VSn2 on Ge(001)
functional: ML-r2SCAN meta-GGA
interface energy per unit area: 0.8 J/m2